Surrogate-model predictions

{"formula": "polar orthorhombic HfO2", "case": "Cd on the Hf site next to Na at a Hf site", "xc": "estimated HSE06", "binding energy (positive if they attract) (between neutral defects) [eV]": 1.01}